Q: What does ML-r2SCAN+rVV10 give for C$_{17}$H$_{15}$BrN$_2$O$_2$ (P$\bar{1}$, No. 2)?
A: The elastic constant (C33) is 23 GPa.

Task: estimate the ML-r2SCAN result for Sr$_3$Ca$_2$Ge$_2$N$_6$ (C2/c, No. 15).
Answer: elastic constant (C33) 151 GPa